Task: estimate the ML-DFT (r2SCAN) result for a Sr3In2Sn(010) slab (Cmmm, #65).
Answer: surface formation energy 0.6 J/m2

Task: estimate the ML-r2SCAN+U result for MnV2O7 (P21, #4).
Answer: bulk modulus 45 GPa

Task: estimate the ML-r2SCAN, quasi-harmonic to first order result for B6SiS4 (C2/m).
Answer: αV/3 at 300 K (r2SCAN) 6 10⁻⁶/K

Q: What does ML-hybrid DFT (HSE06) give for Y on Ta's site in YTaO4 (P2/c) (remark: further charges may be stable)?
A: The acceptor ionization energy (0/−) is 1.0 eV.